zinc oxide (0001)–hafnium carbide interface | ML-r2SCAN | energy per unit interface area: -3.82 J m⁻²
Li<sub>2</sub>CN<sub>2</sub> (lithium cyanamide) in #139, Fe<sub>Li</sub> defect | ML-HSE06 (remark: further charges may be stable) | (-/0) defect level above the top of the valence band: 4.58 eV
P63/mmc WSe2(0001) on I4/mmm Ba2HfS4(001), fit 2 | ML-r2SCAN+rVV10 (remark: this method failed a lab check) | work of separation: 0.34 J m⁻²
BaGeO<sub>3</sub> (barium germanate) in #12, (1 1 1) facet | ML-r2SCAN | ionization energy: 5.72 eV
C<sub>3</sub>(BO<sub>3</sub>)<sub>4</sub> in #220 | ML-r2SCAN | elastic shear modulus: 9.3 GPa
MgRe<sub>2</sub>N<sub>4</sub> in #58 | ML-r2SCAN | m<sub>h</sub>*: 0.57 m_e
NaAgGa<sub>2</sub>O<sub>4</sub> (1 2 0) in #82 | ML-r2SCAN | surface formation energy: 1.15 J m⁻²
gallium phosphide (110)–Ca<sub>5</sub>Ge<sub>3</sub> interface | ML-r2SCAN | energy per unit interface area: -0.17 J m⁻²
LaCuTe<sub>2</sub> in #14, Te<sub>i</sub> defect, in the growth that favours it most | ML-r2SCAN with HSE06 band edges (remark: further charges may be stable) | defect formation enthalpy with the Fermi energy at midgap: 1.96 eV
Nb2O in P4/nmm, O and Nb on each other's sites, charge: 0 | ML-r2SCAN+rVV10 | site-exchange energy for two neighboring atoms: 5.28 eV
ZnCuIrO<sub>6</sub> in #163 | ML-r2SCAN+U | incompressibility: 143 GPa
MnZnBa (0001) in #164 | ML-r2SCAN+rVV10 | vacuum work function: 2.49 eV
Fm-3m magnesium sulfide (100) covered by P-3m1 tantalum hemicarbide (10-10) | ML-r2SCAN+rVV10 with HSE06 band edges (remark: this method failed a lab check) | barrier height Φ<sub>Bn</sub>: 0.68 eV
Hf<sub>6</sub>MnFe<sub>5</sub> in #71 | ML-r2SCAN | room-temperature resistivity: 12.8 micro-ohm cm
amorphous Al51Sb42La7 oxide | an ML model of a learned potential | density: 4.13 g/cm3
FeCrC in P-62m | ML-r2SCAN | formation enthalpy: 0.17 eV/atom
CsTaB<sub>2</sub>O<sub>6</sub> in #31, Ce<sub>Ta</sub> defect, in the growth that favours it most | ML-r2SCAN with HSE06 band edges (remark: further charges may be stable) | defect formation enthalpy with the Fermi energy at midgap: 1.35 eV
Eu<sub>7</sub>Zn<sub>2</sub>H<sub>12</sub>I<sub>5</sub>Cl<sub>3</sub> in #174 | ML-HSE06 | predicted band gap: 2.41 eV
cobalt in palladium at 750 K | ML-r2SCAN | GB segregation free energy: -0.17 eV
Hf2PdH2 in I4/mmm | ML-r2SCAN | predicted band gap: 0.00 eV
Mg<sub>4</sub>GeO<sub>3</sub> in #11 | ML-r2SCAN | formation enthalpy: -2.21 eV/atom
Ti2Cr3SiO15 in C2 | ML-r2SCAN+U+rVV10 and HSE06 | static dielectric constant κ: 15.8
Li<sub>3</sub>Co<sub>2</sub>(CO<sub>3</sub>)<sub>3</sub>F in #139 | ML-r2SCAN+U | incompressibility: 84 GPa
V<sub>2</sub>AlC (vanadium aluminum carbide) in #194, (10-10) facet | ML-BEEF-vdW, on RPBE's structures | C adsorption energy (BEEF-vdW): 1.89 eV
aluminum antimonide (001)–Ni<sub>2</sub>Ga<sub>3</sub> interface | ML-r2SCAN with HSE06 band edges (remark: this method failed a lab check) | barrier height Φ<sub>Bn</sub>: 0.95 eV
S<sub>5</sub>Ni<sub>9</sub>P<sub>7</sub> (10-10) in #174 | ML-r2SCAN | r²SCAN adsorption energy of F: -0.70 eV
Ti<sub>2</sub>In<sub>10</sub>Ir<sub>3</sub>Pd<sub>5</sub> in #63, neutral V<sub>Ir</sub> defect, Ir-rich | ML-r2SCAN | formation energy: 0.94 eV
Pr<sub>17</sub>Dy<sub>6</sub>ScO<sub>36</sub> in #1 | ML-r2SCAN (remark: 4f levels left out) | predicted band gap: 4.39 eV
RbCN3O6 in Cm | ML-r2SCAN | formation enthalpy: -0.60 eV/atom
Nd<sub>3</sub>B<sub>2</sub>N<sub>5</sub> in #14 | ML-r2SCAN | clamped-ion permittivity ε<sub>∞</sub> computed with the r2SCAN functional: 7.00
Si<sub>1−x</sub>Ge<sub>x</sub> (x = 0.9375)/Al<sub>0.375</sub>Ga<sub>0.625</sub>As<sub>0.9375</sub>P<sub>0.0625</sub> heterojunction, strained to Ge (110) | ML-HSE06 + spin-orbit coupling (remark: this method failed a lab check) | conduction band offset (Al<sub>0.375</sub>Ga<sub>0.625</sub>As<sub>0.9375</sub>P<sub>0.0625</sub> relative to Si<sub>0.0625</sub>Ge<sub>0.9375</sub>): 0.31 eV
potassium niobate/KTa<sub>x</sub>Nb<sub>1−x</sub>O<sub>3</sub> (x = 0.5) heterojunction, strained to Ba<sub>0.5</sub>Sr<sub>0.5</sub>TiO<sub>3</sub> (001) | an ML model of a dielectric-dependent hybrid + spin-orbit coupling (remark: this method failed a lab check) | valence band offset (KNbO<sub>3</sub> relative to KTa<sub>0.5</sub>Nb<sub>0.5</sub>O<sub>3</sub>): 0.09 eV